Surrogate-model predictions

ML-predicted r2SCAN+rVV10 predicts that tetragonal CoPt (001) deposited on antiperovskite Ti3AlN (100) has a work of separation of 4.6 J/m².

ML-predicted r2SCAN+rVV10 predicts that hexagonal BaAg5 (10-10) deposited on L12 NbIr3 (100) has a work of separation of 2.9 J/m².

ML-predicted r2SCAN+rVV10 gives cubic YbHg (100) deposited on 413 MAX phase AlTi4N3 (0001) a work of separation of 3 J/m².

ML-predicted r2SCAN+rVV10 predicts that cubic CoCr2O4 (110) deposited on tetragonal Sr3Ti2O7 (001) has a work of separation of 1.3 J/m².